# Output of a DFT surrogate for known or invented materials (not calculations)

## La5Ca2 (space group C2/m)
ML-r2SCAN meta-GGA results
plasma frequency: 1.97 eV

## AlRhPd4 (space group C2/m)
ML-r2SCAN meta-GGA results
plasma frequency: 4.48 eV

## MgCu2As2 (space group P-3m1)
ML-r2SCAN meta-GGA results
plasma frequency: 5.00 eV

## BaGd2Ta5Ni10 (space group Cmme)
ML-r2SCAN meta-GGA results
plasma frequency: 2.56 eV